According to ML-DFT (r2SCAN), Na12Sb4Te4Se9S3 (R3m) has an ε_elec from r2SCAN of 5.4. At the ML-HSE06, on the structure from r2SCAN+rVV10 level, orthorhombic Bi4O14SnZr3 (Ima2, No. 46) shows an optical dielectric constant ε∞ calculated with HSE06 of 5.1. According to ML-hybrid DFT (HSE06), monoclinic ordered Rb0.5Li0.5O (P21/c, No. 14) has an electronic contribution to the dielectric constant of 2.5. According to ML-hybrid DFT (HSE06), tetragonal InNbO6Sn (P42nm, No. 102) has an electronic contribution to the dielectric constant of 4.5. At the ML-hybrid DFT (HSE06) level, tetragonal Cl4CuNY2 (I4, No. 79) shows an electronic contribution to the dielectric constant of 3.9. At the ML-B3LYP level, orthorhombic Bi2O4Sr (Fddd, No. 70) shows an electronic contribution to the dielectric constant of 4.3. At the ML-DFT (r2SCAN) level, orthorhombic Au2MgPb2S10Th2Tl4 (Imm2, No. 44) shows an ε_elec from r2SCAN of 8. According to ML-DFT (r2SCAN), monoclinic AsO14P3Te2 (P21/c, No. 14) has an ε_elec from r2SCAN of 3.4. At the ML-DFT (r2SCAN) level, orthorhombic Li2S2SeSn (Cmc21, No. 36) shows an electronic contribution to the dielectric constant of 4.7. At the ML-hybrid DFT (HSE06) level, cubic Cl6CrCs2K (Fm-3m, No. 225) shows an electronic contribution to the dielectric constant of 2.8. At the ML-r2SCAN+U level, orthorhombic Al2Ba8Mg2O30RuSr2Ta2W3 (Immm, No. 71) shows an electronic contribution to the dielectric constant of 5.3. At the ML-hybrid DFT (HSE06) level, orthorhombic Hf2O15Sn5Ti3 (Pmm2, No. 25) shows an electronic contribution to the dielectric constant of 5.3. According to ML-hybrid DFT (HSE06), ZnAu2SnO6 (R3) has an electronic contribution to the dielectric constant of 5.6. At the ML-DFT (r2SCAN) level, triclinic Ge3O12PdSr4 (P-1, No. 2) shows an electronic contribution to the dielectric constant of 4.0. According to ML-hybrid DFT (HSE06), monoclinic Na2Sb2Se6 (P21/m, No. 11) has an electronic contribution to the dielectric constant of 9. At the ML-hybrid DFT (HSE06) level, trigonal Ag2O6Ru2Sr (P-3, No. 147) shows an electronic contribution to the dielectric constant of 5.4. At the ML-DFT (r2SCAN) level, Cu2MgGeTe2S2 (C2) shows an electronic contribution to the dielectric constant of 10. According to ML-r2SCAN+U and HSE06, Ti2Zn3Ni3Sn4O18 (P42/mmc) has an electronic contribution to the dielectric constant of 4.2. At the ML-hybrid DFT (HSE06) level, Sr5Ca3Mn5Ti3O24 (P21/c) shows an electronic contribution to the dielectric constant of 6.3. According to ML-DFT (r2SCAN), Li2GeO3 (C2/c) has an electronic contribution to the dielectric constant of 3.3. According to ML-DFT (r2SCAN), NaH2BP2O8 (P-1) has an electronic contribution to the dielectric constant of 2.4. According to ML-DFT (r2SCAN), cubic BaMgO4Si (P213, No. 198) has an ε_elec from r2SCAN of 2.8. At the ML-hybrid DFT (HSE06) level, Al4Zn4Cd2Ga2Te15 (P21) shows an electronic contribution to the dielectric constant of 7.5. According to ML-r2SCANh, monoclinic C2CsF21Hf6N4 (C2/m, No. 12) has an electronic contribution to the dielectric constant of 2.3.